1. Dy4O4Se2S [Amm2]: ML-DFT (r2SCAN) static dielectric constant 21.5
2. AlAsSb (Sb content 87.5%)–In0.8125Al0.1875As0.25P0.75 heterointerface, pseudomorphic on GaSb(001): ML-HSE06 + SOC (remark: this method failed a lab check) electron barrier from the first layer into the second -0.81 eV
3. CaAu5/Cd2SeTe(001): ML-DFT (r2SCAN) interface energy -0.19 J/m²
4. a-Si18.2La15.3Y2.9O63.6: ML-DFT (r2SCAN) (remark: a learned potential made the glass) formation energy -3.37 eV/atom
5. Fe2AuSn4 [R-3m]: ML-PBEsol + SOC phonon-limited resistivity at 300 K 35.0 μΩ cm
6. HfPd5 [F-43m], Hf and Pd on each other's sites, charge: 0: ML-DFT (r2SCAN) energy to exchange two nearby atoms 1.51 eV
7. a-Si25.8Ta7.7O57.9N8.6: ML-DFT (r2SCAN) (remark: a learned potential made the glass) formation energy -2.61 eV/atom
8. BaCu2Ga3 [Cmcm]: ML-DFT (r2SCAN) shear modulus 46.0 GPa
9. CaGeO3(100) (Pm-3m) covered by rhombohedral NaBiO3(0001): ML-r2SCAN+rVV10 with HSE06 band edges valence offset (film less substrate) -1.66 eV
10. La3MoO6 [R-3]: ML-DFT (r2SCAN) electronic permittivity by r2SCAN 4.54
11. Ni2B/AlGaSb2(110): ML-DFT (r2SCAN) interface energy 0.81 J/m²
12. CsCl-type TlCl(110) covered by rhombohedral GeSb2Te4(0001): ML-r2SCAN+rVV10 (remark: this method failed a lab check) work of separation 0.32 J/m²